Estimates, from a fitted model

Ge$_2$C features an ML-estimated formation enthalpy of 0.29 eV/atom.